Estimates, from a fitted model

# ML-estimated Young's modulus [GPa]; ML-estimated volume per atom [Å³]; ML-estimated thermal conductivity [W/m·K]; ML-estimated formation enthalpy [eV/atom]
Co3Al4: 236 13.01 30 -0.48
Ru0.83W0.17C: 404 10.04 27 0.04
Ti3Pd0.5Cu0.5: 148 15.96 12 -0.26
Mg₃Ni: 71 18.38 62 -0.10
TaBr [No. 225]: 48.4 23.7 3.4 -0.53
NaKH₄N₂: 30.8 12.35 2.3 -0.33
CsNaH2: 22.3 23.8 1.7 -0.28
NiReH₄C₄N₂O₄: 35.3 12.66 3.3 -0.53
BiAlLa₂: 67 31.3 1.5 -0.81
Zr₂Al₀.₄₁Sn₀.₅₉C: 218 17.36 23 -0.87
TiErSb: 103 22.8 7.9 -0.83
WTiZrC₃: 470 11.12 18 -0.75
MnCo₁.₂Fe₀.₈Si: 284 11.18 11 -0.39
RuFe₂Ni₂: 204 12.09 47 -0.03
SZr₄ON₄: 225 13.38 9 -2.19
CoTl: 93 17.61 12 0.23